Machine-learning estimates, not calculations

- Al (110)/cubic ZnS (100): estimated r²SCAN+rVV10 (remark: this method failed a lab check: work of separation) separation work 0.99 J/m²